- amorphous Mg48Y39Hf13 oxide: ML-r2SCAN with HSE06's shift (remark: a learned potential made the glass; this method failed a lab check) predicted Tauc gap energy E_T 5.21 eV
- B0.67Si0.33O1.11N0.37 glass: ML-r2SCAN with HSE06's shift (remark: a learned potential made the glass; this method failed a lab check) predicted Tauc gap energy E_T 5.46 eV
- amorphous Ta77Zr23 oxide: ML-r2SCAN with HSE06's shift (remark: a learned potential made the glass; this method failed a lab check) predicted Tauc gap energy E_T 4.70 eV
- (ZrO2)0.64(TeO2)0.36 glass: ML-r2SCAN with HSE06's shift (remark: a learned potential made the glass; this method failed a lab check) predicted Tauc gap energy E_T 4.02 eV